Estimates, from a fitted model

Columns: ML-estimated resistivity ρ [μΩ cm]; ML-estimated polycrystalline shear modulus [GPa]; ML-estimated melting point T_m [K]; ML-estimated thermal conductivity λ [W/(cm K)]; ML-estimated bulk modulus [GPa]
Ti₂.₇₅Si₀.₂₅Sb | 135, 61, 1900, 0.051, 117
ScB₆ (scandium hexaboride) | 30.6, 84, 2400, 0.51, 174
Al₀.₉Cu₀.₁ intermetallic | 8.7, 42.8, 930, 0.88, 85
AsEr₂O₂ | 120, 37.6, 2000, 0.092, 85
Ni₆Si₁.₀₆As₁.₉₄ (P6̄2m, No. 189) | 51, 57, 1400, 0.166, 171
AlAu intermetallic | 15.2, 42.5, 1200, 0.51, 124
VGe₂ (vanadium digermanide) | 110, 107, 1400, 0.102, 135
Sr₃Na₅S (strontium sodium sulfide) | 18.5, 5.8, 750, 0.408, 13.8
Cr2Ga2C | 82, 78, 1400, 0.078, 135
AsSe₂Ti₂ | 196, 30.8, 1600, 0.059, 48.7
ZrSiPd3 | 169, 66, 1700, 0.0267, 173
BaLi2Fe2N2 | 245, 32.9, 1200, 0.0316, 64
Cr₂GeRh | 188, 73, 1700, 0.074, 170
NdSnPt₃ intermetallic (P4mm, No. 99) | 79, 49.4, 1700, 0.106, 138
La₁₁Pt₄Ge₉ (lanthanum platinum germanide) | 229, 33.0, 1700, 0.0122, 81
Pt₅Rh₂Si (platinum rhodium silicide) | 32.7, 82, 1700, 0.242, 265